ML estimates (not calculations):

[ML-HSE06 + SOC] Al0.375Ga0.625Sb/In0.3125Al0.25Ga0.4375As0.4375Sb0.5625 on AlAs0.125Sb0.875(001) (remark: this method failed a lab check): hole barrier from the first layer into the second = 0.1 eV
[ML-HSE06 + SOC] Ga₀.₅₆₂₅In₀.₄₃₇₅As/GaP₀.₁₈₇₅As₀.₈₁₂₅ heterojunction, coherently strained to (001)-oriented In₀.₅Al₀.₅As (remark: this method failed a lab check): hole barrier from the first layer into the second = -0.1 eV